At the ML-r²SCAN level, Nb2FePtSn2 [I-42d, No. 122] shows a predicted gap slope with log volume of -0.43 eV. According to ML-r²SCAN, Tm3Lu3Nb2O14 [C2, No. 5] (remark: 4f levels left out) has a predicted gap slope with log volume of 0.65 eV. According to ML-r²SCAN+rVV10, MgInGaSe4 [I-4] has a predicted gap slope with log volume of -1.92 eV. According to ML-r²SCAN+rVV10, C10H14KGe4O8 [P-3m1, No. 164] has a predicted gap slope with log volume of 0.95 eV. According to ML-r²SCAN+rVV10, Ag2SiTeO4 [P1] has a predicted gap slope with log volume of 0.77 eV. According to ML-r²SCAN, BeGeP2 [Pna21] has a predicted gap slope with log volume of 1.91 eV. At the ML-r²SCAN+rVV10 level, B4H5N9Co [P2_1/c, No. 14] shows a predicted gap slope with log volume of 1.11 eV. According to ML-r²SCAN, Nb2RuPtSn2 [I-42d, No. 122] has a predicted gap slope with log volume of 0.21 eV. At the ML-r²SCAN level, CoFeCr4S8 [F-43m] shows a predicted gap slope with log volume of 2.05 eV. According to ML-r²SCAN+rVV10, Na2CuNbS4 [Fddd, No. 70] has a predicted gap slope with log volume of 0.33 eV. At the ML-r²SCAN+rVV10 level, Sr3B14F6 [Cmcm, No. 63] shows a predicted gap slope with log volume of 0.74 eV. At the ML-r²SCAN+U level, Ca2ZrMoO6 [P21/c] shows a predicted gap slope with log volume of 0.78 eV. According to ML-r²SCAN, Mg3Zr8Ti4Zn9O36 [P21/c] has a predicted gap slope with log volume of 0.03 eV. At the ML-r²SCAN level, Na7Li14Cu2AgP8 [C2, No. 5] shows a predicted gap slope with log volume of 0.15 eV. According to ML-r²SCAN+rVV10, C6H4Ru2O7 [P2_1, No. 4] has a predicted gap slope with log volume of 0.14 eV. At the ML-r²SCAN level, Sr3Te2O9 [R-3c, No. 167] shows a predicted gap slope with log volume of -2.99 eV. At the ML-r²SCAN level, Ac3Tl2P2AuO13 [P21/c] shows a predicted gap slope with log volume of -0.13 eV. According to ML-r²SCAN+rVV10, MgCdTe2 [R3m, No. 160] has a predicted gap slope with log volume of -3.37 eV. According to ML-r²SCAN+rVV10, MgZnNiPtS4 [P1, No. 1] has a predicted gap slope with log volume of 0.96 eV. At the ML-r²SCAN level, Sr3ZnC2O8 [Pnma] shows a predicted gap slope with log volume of -4.05 eV. At the ML-r²SCAN level, Ba2NiO2(GeO3) [I4/m, No. 87] shows a predicted gap slope with log volume of 0.04 eV. According to ML-r²SCAN, benitoite-type BaSnSi3O9 has a predicted gap slope with log volume of -7.00 eV. At the ML-r²SCAN+rVV10 level, Sr2MgSb2 [R3m] shows a predicted gap slope with log volume of 2.74 eV. At the ML-r²SCAN+U level, KMoO(PO4)Cl [P4/nmm, No. 129] shows a predicted gap slope with log volume of -0.50 eV. At the ML-r²SCAN+rVV10 level, PdGeN2 [Pnma, No. 62] shows a predicted gap slope with log volume of -0.10 eV. At the ML-r²SCAN+rVV10 level, C12H18MgN8O10 [C2, No. 5] shows a predicted gap slope with log volume of 1.39 eV. At the ML-r²SCAN+rVV10 level, C17H15ClO2S [P-1] shows a predicted gap slope with log volume of 1.18 eV. At the ML-r²SCAN level, BaNdCuTe3 [Cmcm, No. 63] (remark: 4f levels left out) shows a predicted gap slope with log volume of 1.72 eV. At the ML-r²SCAN level, Cs2Cu2HfSe4 [C2/m, No. 12] shows a predicted gap slope with log volume of 1.47 eV. According to ML-r²SCAN+rVV10, C10H2Ag4O8 [P2_1/c, No. 14] has a predicted gap slope with log volume of 1.28 eV. According to ML-r²SCAN, Ca2YSbO6 [R-3] has a predicted gap slope with log volume of -8.91 eV.